Estimates, from a fitted model

For each compound: ML-estimated electrical resistivity [microhm-centimetres]; ML-estimated highest phonon frequency ω_max [cm⁻¹]
Ba(MnPb)6 | 252 201
V3NiN (space group Pm-3m, No. 221) | 92 624
SmB2Rh2C | 66 1121
ZrSiPd | 194 366
MnSn | 130 220
Cr5Ge3 | 314 300
Bi2Eu | 98 112
SrFe2As0.38P1.62 | 115 384